Estimated by a model fitted to DFT

1. anatase titanium dioxide in #141, Ni_{i}–C_{i} center: ML-hybrid DFT (HSE06) binding energy Eb for neutral defects (> 0 is attractive) 0.68 eV
2. cubic indium(III) oxide, Ti_{In}–N_{O} center: estimated hybrid DFT (HSE06) binding energy Eb for N_{O} (q = +2) + Ti_{In} (q = +1) → (N_{O}-Ti_{In}) (q = +3) (> 0 is attractive) -0.14 eV